Values estimated by a neural network for possibly hypothetical materials.

amorphous Fe78Ti22 oxide | ML-r2SCAN+rVV10 (remark: a learned potential made the glass) | formation energy per atom: -2.37 eV per atom